ML estimates for real and hypothetical materials (not calculations)

| Compound | Space group | System | Theory | Remark | Result |
|---|---|---|---|---|---|
| NaMnO2 | Pmmn | - | ML-r2SCAN+U | - | m_h 3.01 m₀ |
| cubic Cu(100) contact to orthorhombic Sr₃P₄(010) | - | - | ML-r2SCAN+rVV10 with HSE06 band edges | this method failed a lab check | φ_Bn 0.54 eV |
| CdS | F-43m | S vacancy | ML-DD-RSH-CAM | further charges may be stable | (+1/0) level relative to the valence band maximum 1.92 eV |
| Hf28Mg3In13Cu7Pt7 | C2/m | Cu and Pt on each other's sites, charge: 0 | ML-DFT (r2SCAN) | - | ΔE for site exchange of a nearby atom pair -0.06 eV |
| cubic NaCl(110) covered by cubic ZnTe(110) | - | - | ML-r2SCAN+rVV10 | this method failed a lab check | work of separation per unit area 0.39 J/m² |
| sodium tin telluride (Na₂SnTe₃) | Cmce | (001) surface | ML-DFT (r2SCAN) | - | ionisation energy 5.46 eV |
| CoCu7As16 | P21/c | - | ML-r2SCAN+rVV10 | without LO-TO splitting | highest phonon wavenumber at q = 0 (without LO–TO splitting) 276 cm^-1 |
| hexagonal CdS(101̄0) deposited on tetragonal Ba₂ZrO₄(110), lattice match 3 | - | - | ML-r2SCAN+rVV10 with HSE06 band edges | - | valence band lineup (film measured from the substrate) 0.67 eV |